# Predictions of a model fitted to DFT for known or invented materials

Compound, Method, Remark, Density [g/cm³]
"amorphous TiO2–SiO2–Li2O (56 mol% TiO2, 29.7 mol% SiO2, 14.3 mol% Li2O)", ML-r2SCAN+rVV10, a learned potential made the glass, 3.15
amorphous Fe89Sc11 oxide, ML-r2SCAN+rVV10, a learned potential made the glass, 5.04
amorphous B0.52Hf0.48O1.56N0.12, ML-r2SCAN+rVV10, a learned potential made the glass, 6.15
amorphous S56Ta44 oxide, ML-r2SCAN+rVV10, a learned potential made the glass, 4.86
amorphous Nb0.7Zr0.3O1.98N0.25, ML-r2SCAN+rVV10, a learned potential made the glass, 4.92
amorphous Hf80Fe20, ML-r2SCAN, a learned potential made the glass, 13.36
amorphous HfO2-BaO-Al2O3 (molar ratio 82.1:12.6:5.3), ML-r2SCAN+rVV10, a learned potential made the glass, 8.31
"amorphous Ta2O5–SrO (60 mol% Ta2O5, 40 mol% SrO)", ML-r2SCAN+rVV10, a learned potential made the glass, 7.06
amorphous Co40B23Fe37, ML-r2SCAN, a learned potential made the glass, 7.79
Mo74Si26 glass, ML-r2SCAN, a learned potential made the glass, 8.61
amorphous Zn55Sr39B6 oxide, ML-r2SCAN+rVV10, a learned potential made the glass, 4.91
amorphous HfO2-Sc2O3 (molar ratio 93.6:6.4), ML-r2SCAN+rVV10, a learned potential made the glass, 8.96